Surrogate-model predictions

polar orthorhombic hafnia, v(O)-mediated As(O) diffusion, singly positive
functional: estimated r2SCAN
migration barrier: 2 eV

zircon-type ZrSiO4, interstitial iron (Fe(i)) diffusion, singly positive
functional: estimated r2SCAN
migration barrier: 0.41 eV